Crystal; Symmetry; Functional; ρ_calc [g/cm³]
Zr7Na2; P-62m; ML-DFT-r2SCAN; 5.1
Ca2ZnAsP; Cmc21; ML-r2SCANh; 3.7
Li2ZnHgBr6; P1; ML-r2SCAN+rVV10; 4.6
Zn2S; I41/a; ML-r2SCAN+rVV10; 4.7
Ba2HfSnN4; P2/m; ML-DFT-r2SCAN; 8.0
Co4Ag; I4/mmm; ML-DFT-r2SCAN; 9
Cd2Sn5Te8; P4/mmm; ML-DFT-r2SCAN; 6.3
K3In4Bi4; Immm; ML-r2SCAN+rVV10; 6.2
K2ScBiS4; P2/m; ML-r2SCAN+rVV10; 3.8
SrPd3Ga2; P-3m1; ML-DFT-r2SCAN; 7.9
Ti2VPt3; P-3m1; ML-DFT-r2SCAN; 13
Y20Sn6Te10AsP3; P2/m; ML-DFT-r2SCAN; 5.7